The numbers that follow are not calculations or measurements: all are machine-learned estimates of what the specified method would give. Some random noise has been added.

Evaluating the pair binding strength (energy by which the neutral pair lies below its separate neutral constituents) for ZnS (F-43m) with Sb at a site normally held by S sitting right next to the Zr_i defect with ML-estimated HSE06 gives 3.4 eV.
Here the pair binding energy (neutral charge states, negative if unbound) for the first-neighbour pair formed by a single Pd atom replacing Sn and a single Au interstitial in SnO (P4/nmm) is given by ML-estimated HSE06 as 0.7 eV.
Q: What is the ML-estimated HSE06 neutral-pair binding energy (positive when the pair is more stable than its separate neutral parts) for the Fe_i defect directly beside an extra Li atom between lattice sites in GaN (P63mc)? A: about 0.98 eV.
In the ML-estimated HSE06 description of a vacancy left by a missing N atom immediately neighbouring a single Ta atom replacing B in cubic BN, the defect-pair binding energy (all species neutral, positive for attraction) is about 4.2 eV.
Density functional theory with ML-estimated HSE06 puts the binding energy (energy released when two neutral defects form a neutral pair) for a defect pair in cubic BN with Zn on the B sublattice next to C substituting for N at 0.4 eV.
